Learned estimates of DFT results for known or invented materials:

At the ML-r2SCAN level, ScNb3Al2Pb3O18 (P21/c) shows an energy separation between the two highest valence bands of 0.001 eV.
At the ML-r²SCAN+rVV10 level, C10H21PO3 (P21) shows an energy separation between the two highest valence bands of 0.002 eV.